Task: estimate the ML-r²SCAN result for Pd$_7$Au$_3$ (space group P-6m2, hexagonal).
Answer: Debye temperature 235 K

Q: What does ML-r²SCAN give for LaCoPdMn$_2$ (space group I-4m2, tetragonal)?
A: The solar-weighted absorptance of an optically thick sample is 43.2 %.

Task: estimate the ML-r²SCAN result for Zn$_5$Sc$_3$ (space group Pmmm, orthorhombic) (remark: probably metallic, and in good metals electrons carry most of the heat).
Answer: minimum lattice thermal conductivity κ$_{min}$ 0.88 W m-1 K-1

Task: estimate the ML-r2SCAN+rVV10 shifted to the HSE06 gap result for CsLiPaCl6 (space group P-31c, No. 163).
Answer: α at 589 nm (direct transitions only) 0.0 per μm

Q: What does ML-r²SCAN give for Sr$_8$Al$_3$Ga$_3$Cu$_2$ (space group Pmm2, orthorhombic)?
A: The position of the lowest plasmon resonance is 10.4 eV.

Task: estimate the ML-r2SCAN+rVV10 result for Zr10In3Sn3 (space group P-62m).
Answer: DOS at the Fermi level 0.498 per eV per atom

Q: What does ML-r2SCAN+rVV10 with HSE06 band edges give for interstitial hydrogen in SiS$_2$ (space group P2$_1$/c, monoclinic) (in the growth that favours it most) (remark: further charges may be stable)?
A: The formation energy at the VBM for charge state +1 is -0.26 eV.

Q: What does ML-r2SCAN+rVV10 and r2SCAN give for Mg$_4$CdS$_5$ (space group P3m1, trigonal)?
A: The combined IR intensity of all vibrational modes is 3620 km/mol.